Approximate values from a learned model for materials that may not exist:

a-LaZrTeO<sub>x</sub> (La:Zr:Te = 70:24:6) by ML-r²SCAN+rVV10 (remark: a learned potential made the glass) → Young's modulus (Y) 86 GPa
amorphous W–Zr–Al–B alloy (62 at.% W, 21 at.% Zr, 10 at.% Al and 7 at.% B) by ML-r²SCAN (remark: a learned potential made the glass; the modulus is about 15% above a fully relaxed glass's) → Young's modulus (Y) 166 GPa
a-In–P–Te (26 at.% In, 62 at.% P and 12 at.% Te) by ML-r²SCAN+rVV10 (remark: a learned potential made the glass) → Young's modulus (Y) 48.3 GPa
a-Ga–Te–Se (8 at.% Ga, 16 at.% Te and 76 at.% Se) by ML-r²SCAN+rVV10 (remark: a learned potential made the glass) → Young's modulus (Y) 15.8 GPa